Approximate values: calculated results with some random noise added.

System: PbHfO3/NaxAg1−xTaO3 (x = 0.5), pseudomorphic on La0.5Y0.5ScO3(001); functional: approximate dielectric-dependent hybrid+SOC; hole barrier from the first layer into the second: about 0.4 eV.
For Pm-3m RbCaF3(100) on Pnnm In4Te3(010), the valence offset (film less substrate) at the approximate r2SCAN+rVV10 with HSE06 band edges level of theory is about -5.56 eV.
Note on V3Pt on a Ge (111) substrate (remark: this method failed its lab check): electron barrier with approximate r2SCAN with HSE06 band edges is 0.3 eV.
The energy relative to the main interface site (in place of Si, in the third atomic layer of Si) obtained with approximate r²SCAN for the Ge/Si(001) heterostructure with an interfacial Ge or Si atom replaced by C (1.69×10¹⁴/cm²) is about 0.0 eV.
Note that the approximate r²SCAN binding energy (positive if they attract) (Ta_Mo(-1) + H_i(0) → Ta_Mo–H_i(-1)) for the Ta_{Mo}–H_{i} center in molybdenite (MoS2) (P6_3/mmc, No. 194) is about 0.1 eV.
The approximate r2SCAN with HSE06 band edges hole barrier for Ta2C on 6H-SiC(000-1) (remark: this method failed its lab check) is 2.73 eV.
We report the approximate r2SCAN+rVV10 work of separation for P63/mmc Ti2AlN(0001) on Pnma GdAlO3(110) (remark: this method failed a lab check: work of separation) as 2.44 J/m².
Method: approximate r²SCAN; property: migration barrier (in all three dimensions); structure: oxygen-vacancy-assisted migration of oxygen-site carbon in bixbyite Sc2O3 (neutral); value: about 2.9 eV.
For the transition level above valence band (0/-2) for the N_{O}–H_{i} center in cubic Y2O3, the approximate HSE value is 4.4 eV.
This section concerns As substituting for Si on the film side of the interface between Si and amorphous Ti0.62Si0.38 (sample 1, site 8, coordinated by 6 Ti and 2 Si), whose segregation energy from the bulk in approximate HSE06 (VASP, unrelaxed, k points: 2) is about -0.6 eV.
According to approximate HSE, the transition level above valence band (+3/+2) for the F_{O}–V_{O} center in alpha-Al2O3 (R-3c, No. 167) equals 2.7 eV.
For the N-on-As or N-on-P substitutional defect at the interface of In0.5Ga0.5As on (001) InP (1.43×10¹⁴/cm²), the segregation energy (from the interior of In0.5Ga0.5As) expected from approximate HSE is about -0.10 eV.
Checked the approximate HSE transition level above valence band (0/-1) for the Al_{Si}–Al_{Si} center in 4H-SiC (P6_3mc, No. 186) and got about 0.22 eV.
As for the F_{O}–H_{i} center in baddeleyite-type HfO2, the metastable transition level below conduction band (0/-1) with approximate HSE comes out at about 0.0 eV.
Within the approximate r²SCAN approximation, the segregation energy at the deepest site for B in Cu at 500 K takes the value about -1.6 eV.
